Estimates for ideal, clean interfaces

Q: What does estimated r²SCAN+rVV10 give for F-43m ZnTe(110) on Pbca PdSe2(001)?
A: The work of separation is 0.24 J/m².

Task: estimate the estimated r²SCAN+rVV10 result for Pnma CaSnO3(010) on P4mm PbTiO3(100).
Answer: work of separation 2.85 J/m²

Q: What does estimated r²SCAN+rVV10 give for cubic TiRu (110) on marcasite-type NiSb2 (010)?
A: The work of separation is 2.6 J/m².

Q: What does estimated r²SCAN+rVV10 give for hexagonal Nb2AlC (0001) on trigonal MgO2H2 (0001) (remark: this method failed a lab check: work of separation)?
A: The work of separation is 0.85 J/m².

Task: estimate the estimated r²SCAN+rVV10 result for body-centered cubic K (111) on CuAu-type NbIr (100).
Answer: work of separation 1.43 J/m²

Q: What does estimated r²SCAN+rVV10 give for NaCl-type InTe (111) on tetragonal CuAlS2 (110) (remark: this method failed a lab check: work of separation)?
A: The work of separation is 0.61 J/m².

Q: What does estimated r²SCAN+rVV10 give for cubic LiZn (111) on D03 LaMg3 (110)?
A: The work of separation is 1.31 J/m².

Q: What does estimated r²SCAN+rVV10 give for Fm-3m Li2Se(111) on Fm-3m Na2Se(111)?
A: The work of separation is 0.35 J/m².

Q: What does estimated r²SCAN+rVV10 give for Fd-3m YNi2(100) on P-421m BaTe3(001) (remark: this method failed a lab check: work of separation)?
A: The work of separation is 2.72 J/m².

Task: estimate the estimated r²SCAN+rVV10 result for I41/amd YSi2(001) on P21/c HfO2(111) (remark: this method failed a lab check: work of separation).
Answer: work of separation 0.94 J/m²

Q: What does estimated r²SCAN+rVV10 give for L12-ordered CuAu3 (110) on tetragonal AgLaOS (001) (remark: this method failed a lab check: work of separation)?
A: The work of separation is 1.87 J/m².

Q: What does estimated r²SCAN+rVV10 give for body-centered cubic K (110) on orthorhombic Nb2B3 (010)?
A: The work of separation is 0.73 J/m².

Q: What does estimated r²SCAN+rVV10 give for Ti (0001) deposited on Ti-terminated Ti2SnC (0001) (remark: this method has passed no lab check, and failed one on pairs that react)?
A: The work of separation is 4.39 J/m².

Q: What does estimated r²SCAN+rVV10 give for cubic LaS (100) on cubic ScAl3 (111)?
A: The work of separation is 1.34 J/m².

Q: What does estimated r²SCAN+rVV10 give for tetragonal V3B2 (201) on MAX-phase Zr2InN (0001)?
A: The work of separation is 4.38 J/m².

Task: estimate the estimated r²SCAN+rVV10 result for Pa-3 PdAs2(110) on C2/c Ta6S(100).
Answer: work of separation 2.84 J/m²

Task: estimate the estimated r²SCAN+rVV10 result for cubic La (110) on MAX-phase Ti2GaN (0001).
Answer: work of separation 2.72 J/m²

Task: estimate the estimated r²SCAN+rVV10 result for tetragonal Mo2N (001) on hexagonal Hf (10-11).
Answer: work of separation 4.55 J/m²

Q: What does estimated r²SCAN+rVV10 give for face-centered cubic Rh (111) on cubic Mo3Si (100)?
A: The work of separation is 4.96 J/m².

Task: estimate the estimated r²SCAN+rVV10 result for tetragonal Zr3Ge (100) on face-centered cubic Th (100).
Answer: work of separation 2.57 J/m²

Task: estimate the estimated r²SCAN+rVV10 result for Ag (001) deposited on Y-terminated YB2 (11−21) (remark: this method has passed no lab check, and failed one on pairs that react).
Answer: work of separation 1.93 J/m²

Task: estimate the estimated r²SCAN+rVV10 result for rhombohedral RbTbSe2 (0001) on orthorhombic GeAsSe (001).
Answer: work of separation 0.26 J/m²

Task: estimate the estimated r²SCAN+rVV10 result for CrB-type TaB (001) on hexagonal LaSeF (10-10) (remark: this method failed a lab check: work of separation).
Answer: work of separation 1.32 J/m²

Task: estimate the estimated r²SCAN+rVV10 result for Ta (110) deposited on α-cristobalite-type SiO2 (001) (remark: this method failed a lab check: a work of adhesion's change between two substrates).
Answer: work of separation 2.98 J/m²

Q: What does estimated r²SCAN+rVV10 give for orthorhombic CuTe (001) on monoclinic Bi2Se3O10 (110) (remark: this method failed a lab check: work of separation)?
A: The work of separation is 0.22 J/m².

Task: estimate the estimated r²SCAN+rVV10 result for orthorhombic FeAl6 (001) on orthorhombic TcP3 (100) (remark: this method failed a lab check: work of separation).
Answer: work of separation 2.22 J/m²

Task: estimate the estimated r²SCAN+rVV10 result for cubic TiC (100) on cubic SrPd2 (100).
Answer: work of separation 2.08 J/m²

Q: What does estimated r²SCAN+rVV10 give for hexagonal Cd (10-10) on rhombohedral RbLuO2 (10-14) (remark: this method failed a lab check: work of separation)?
A: The work of separation is 0.61 J/m².

Task: estimate the estimated r²SCAN+rVV10 result for Mg (0001) deposited on HfC (110) (remark: this method has passed no lab check, and failed one on pairs that react).
Answer: work of separation 2.99 J/m²

Task: estimate the estimated r²SCAN+rVV10 result for monoclinic NbAs2 (10-1) on hexagonal Tc (10-10).
Answer: work of separation 3.22 J/m²

Task: estimate the estimated r²SCAN+rVV10 result for W (110) deposited on TaC (110) (remark: this method has passed no lab check, and failed one on pairs that react).
Answer: work of separation 5.45 J/m²

Q: What does estimated r²SCAN+rVV10 give for cubic Ni3Ge (111) on trigonal MgBe2N2 (0001) (remark: this method failed a lab check: work of separation)?
A: The work of separation is 1.29 J/m².